ML estimates for materials that may not exist (not first-principles results):

ML-r2SCAN shifted to the HSE06 gap with spin–orbit coupling predicts that bismuth orthoborate (Pna2₁, #33) has a long-wavelength refractive index of 2.1.